compound; symmetry; case; functional; surface energy [J/m²]
MgIrSn2; C2/m; (010) face; ML-DFT-r2SCAN; 0.97